Machine-learning estimates for known or invented materials (not first-principles results).

crystal; symmetry; system; theory; remark; (+1/0) defect level above the top of the valence band [eV]
La4Zr3O12; P1; Hf on La's site; ML-r²SCAN with HSE06 band edges; further charges may be stable; 4.63
monoclinic yttrium tungstate (Y2W3O12); P2_1/c, no. 14; V_O; ML-HSE06; further charges may be stable; 3.86
monoclinic SiGePb8S12; Cc, no. 9; V_S; ML-r²SCAN+rVV10 with HSE06 band edges; further charges may be stable; 1.09
orthorhombic bismuth orthoborate (BiBO3); Pna2_1, no. 33; Bi_i; ML-r²SCAN with HSE06 band edges; further charges may be stable; 3.19
tetragonal ordered ZnTe0.5Se0.5; I-42d, no. 122; Te_Zn; ML-DD-RSH-CAM; further charges may be stable; 0.95
Li2CaSiO4; Pmn21; O vacancy; ML-r²SCAN with HSE06 band edges; further charges may be stable; 3.29
hexagonal strontium oxide (SrO); P6_3/mmc, no. 194; V_O; ML-DD-RSH-CAM; further charges may be stable; 4.55
triclinic MgMoSe4·H2Se; P-1, no. 2; V_H; ML-r²SCAN with HSE06 band edges; further charges may be stable; 0.69
trigonal magnesium copper phosphide (Mg3Cu6P28); P-3m1, no. 164; P_i; ML-HSE06; further charges may be stable; 0.78
Mg3Zr2TiN6; C2/m; N vacancy; ML-HSE06; further charges may be stable; 1.79
Ni3ZnO4; P-43m; O vacancy; ML-r²SCAN with HSE06 band edges; further charges may be stable; 1.24
Rb2SbB3O8; P21/c; W on Sb's site; ML-r²SCAN with HSE06 band edges; further charges may be stable; 3.72
Ca2OBr2; Ibam; Al on Br's site; ML-HSE06; further charges may be stable; 2.96
tetragonal MoNd2O6; I4_1/acd, no. 142; V_Nd; ML-HSE06; "further charges may be stable; 4f levels left out"; 1.33
trigonal actinium silver chromium oxide (AcAgCr2O8); P-3m1, no. 164; Zr_Ac; ML-r²SCAN with HSE06 band edges; further charges may be stable; 2.30
orthorhombic ordered Rb0.5Na0.5Se2; P2_12_12_1, no. 19; Cl_Se; ML-DD-RSH-CAM; further charges may be stable; 0.79